Estimated by a model fitted to DFT

We ran ML-DFT-r2SCAN on interstitial vanadium diffusion in 4H-silicon carbide (charge state -1) and found that its migration barrier is 3.02 eV.

We ran estimated DFT-r2SCAN on Crᵢ migration in diamond-cubic carbon (charge state +2) and found that its migration barrier is 2.33 eV.

When V_Zr-mediated Cd_Zr diffusion in monoclinic zirconium dioxide (charge state -6) is calculated with surrogate DFT-HSE06, the migration barrier is 2.21 eV.